Output of a DFT surrogate for materials that may not exist (not calculations):

* glassy zirconium lanthanum silicon oxide (La/(Zr+La+Si) = 0.24, Si/(Zr+La+Si) = 0.22): ML-r2SCAN+rVV10 (remark: a learned potential made the glass) density 5.09 g/cm³
* glassy silicon boron titanium gallium oxide (B/(Si+B+Ti+Ga) = 0.29, Ti/(Si+B+Ti+Ga) = 0.16, Ga/(Si+B+Ti+Ga) = 0.06): ML-r2SCAN+rVV10 (remark: a learned potential made the glass) density 2.41 g/cm³